MgPdPtAg (Pmmm, No. 47)
functional: ML-r²SCAN
real part of the dielectric function at 633 nm: -4.4

YFe4N (P6/mmm, No. 191)
functional: ML-r²SCAN
real part of the dielectric function at 633 nm: 0.8